Estimates from a network trained on simulations for possibly hypothetical materials:

Calculations on a (001) slab of Ba2Ru2Ni4As5 (I4/mmm) with ML-r2SCAN yield a work function of 1.35 eV.